Output of a DFT surrogate for possibly hypothetical materials (not first-principles results):

amorphous Zn52Si23W14Mg11 oxide | ML-r²SCAN+rVV10 (remark: a learned potential made the glass) | mean bond length ⟨d⟩ 1.892 Å
Ag2 Be1 Hf1 S3 Te1 (Cm, monoclinic) | ML-r²SCAN and r²SCAN+rVV10 | ε_ion 4.16
Hf2 Mg1 Zr3 (P4/mmm, tetragonal) | ML-DFT (r2SCAN) | ε″ (interband, 1.5 eV) 30.4
benitoite-type KMgP3O9 | ML-DFT (r2SCAN) | maximum k_t² 0.09 %
Al1 Fe4 In3 La12 S28 (P21, monoclinic) | ML-DFT (r2SCAN) | mass-specific isochoric heat capacity at 298 K 0.352 J/(g K)
Se4 Si1 Sn2 (Pnma, orthorhombic) | ML-hybrid DFT (HSE06) | predicted lowest direct energy gap with spin–orbit effects 1.59 eV
In1 Na1 Te4 Zn2 (I-42m, tetragonal) | ML-r²SCAN+rVV10 shifted to the HSE06 gap | ideal solar cell efficiency η (thickness L = 0.5 μm, direct absorption) 21.8 %
RuPd3Ni4 (I4/mmm) | ML-DFT (r2SCAN) | mean-field ordering temperature 930 K
indium sesquiselenide (Pnma, orthorhombic), vanadium substitutional on indium, in the growth that favours it most | ML-r²SCAN+rVV10 with HSE06 band edges (remark: further charges may be stable) | defect formation energy at the valence band maximum (q = 0) 0.77 eV
Cs3 Mn1 O3 (P-1, triclinic) | ML-hybrid DFT (HSE06) | predicted smallest direct gap 3.16 eV
S3 Y1 (Aea2, orthorhombic) | ML-hybrid DFT (HSE06) | birefringence 0.369
Co2 H3 O9 P3 Pb1 (Cm, monoclinic) | ML-r²SCAN+U and HSE06 | largest ω_LO among the polar modes 2613 cm^-1
Mn3 Nb4 Si5 (P-6m2, hexagonal) | ML-DFT (r2SCAN) | magnetic moment 0.001 μB/atom
Mo6 P4 Sc1 (P-6m2, hexagonal) | ML-DFT (r2SCAN) | cell volume per atom 14.8 Å³/atom
H7 Li5 O18 Se4 (P-1, triclinic) | ML-DFT (r2SCAN) | single-crystal elastic constant C66 18.9 GPa
Ca1 F9 Hg2 K3 (P-3m1, trigonal) | ML-DFT (r2SCAN) | density of states effective mass of holes 7.9 m₀